# Surrogate-model predictions for known or invented materials (not first-principles results)

| compound | space group | functional | remark | result |
|---|---|---|---|---|
| cubic Cs2TeBr6(111)/orthorhombic GeSe(100) heterostructure | - | ML-r2SCAN+rVV10 with HSE06 band edges | - | valence band step from GeSe to Cs2TeBr6 -1.6 eV |
| NiMo6S8 | P-1, triclinic | ML-r2SCAN+D4 | - | estimated bandgap energy 0.0 eV |
| Sr2Pd2Sc3 | Cmcm, orthorhombic | ML-DFT-r2SCAN | - | free-carrier plasma frequency 2.0 eV |
| amorphous Mg51Sn32Si11In6 oxide | - | ML-DFT-r2SCAN | a learned potential made the glass | low-frequency dielectric constant 12 |
| MoO(SO4) | P4/n, tetragonal | ML-DFT-r2SCAN | - | static dielectric constant ε0 9 |
| amorphous Si16Sb13Te36S35 | - | ML-r2SCAN+D3 | a learned potential made the glass | estimated bandgap energy with band tails omitted 1.5 eV |
| NaNbO3/Bi0.5Y0.5GaO3, strained to CaTiO3 (001) | - | an ML model of a dielectric-dependent hybrid + spin-orbit coupling | this method failed a lab check | valence band step from Y0.5Bi0.5GaO3 to NaNbO3 -1.2 eV |
| CaMn2O4 | P21/m | ML-r2SCAN+U | - | me* 2.0 m_e |